These calculated values have been blurred a little, so none is exact.

Question: For the V_O-Si_La complex in hexagonal La2O3 (P-3m1), what is the binding energy E_b (energy cost of separating the pair) for neutral pair from neutral constituents in approximate HSE06 hybrid DFT? Answer: 0.19 eV.
The value we adopt for the approximate HSE06 hybrid DFT binding energy E_b (energy cost of separating the pair) for neutral pair from neutral constituents of the O_C-N_C complex in 3C-SiC is -0.5 eV.
If you need the binding energy E_b (energy cost of separating the pair) for neutral pair from neutral constituents for the C_Si-As_Si complex in low quartz (SiO2), approximate HSE06 hybrid DFT gives 0.75 eV.
Note that the approximate HSE06 hybrid DFT binding energy E_b (energy cost of separating the pair) for neutral pair from neutral constituents for Mg on In's site next to Zn on In's site in bixbyite In2O3 (Ia-3) is about 1.4 eV.
For a system consisting of the Sc_Hf-S_O complex in m-HfO2 (remark: a level of S_O–Sc_Hf may be missing), the approximate HSE06 hybrid DFT binding energy E_b (energy cost of separating the pair) for neutral pair from neutral constituents is 1.6 eV.
The binding energy E_b (energy cost of separating the pair) for neutral pair from neutral constituents obtained with approximate HSE06 hybrid DFT for the N_O-C_O complex in β-Ga2O3 is 2.1 eV.
If approximate HSE06 hybrid DFT is used for the V_Ca-Na_Ca complex in alpha-CaF2 (remark: the host may rearrange around Na_Ca–v_Ca(0); the host may rearrange around v_Ca(0)), the resulting binding energy E_b (energy cost of separating the pair) for neutral pair from neutral constituents is 0.91 eV.
Approximate HSE06 hybrid DFT binding energy E_b (energy cost of separating the pair) for neutral pair from neutral constituents for the V_O-Y_Zr complex in monoclinic ZrO2 (P2_1/c): 4.5 eV.
The approximate HSE06 hybrid DFT functional places the binding energy E_b (energy cost of separating the pair) for neutral pair from neutral constituents for Sb on Sn's site next to a vacancy of O in rutile SnO2 (P42/mnm) at about 0.43 eV.
In the case of the Be_B-Be_B complex in c-BN (remark: a level of Be_B–Be_B(0) may be missing), the binding energy E_b (energy cost of separating the pair) for neutral pair from neutral constituents from approximate HSE06 hybrid DFT is 0.6 eV.
For the In_Ga-Ge_Ga complex in hexagonal GaN, the binding energy E_b (energy cost of separating the pair) for neutral pair from neutral constituents expected from approximate HSE06 hybrid DFT is about 0.2 eV.
With the approximate HSE06 hybrid DFT functional, the binding energy E_b (energy cost of separating the pair) for neutral pair from neutral constituents for the H_i-Hf_Al complex in theta-Al2O3 (C2/m) works out to 3.53 eV.
The approximate HSE06 hybrid DFT binding energy E_b (energy cost of separating the pair) for neutral pair from neutral constituents for the V_O-N_O complex in monoclinic Ga2O3 is 0.57 eV.
If approximate HSE06 hybrid DFT is used for the Na_i-C_O complex in α-quartz SiO2 (P3_221), the resulting binding energy E_b (energy cost of separating the pair) for neutral pair from neutral constituents is about 3.4 eV.
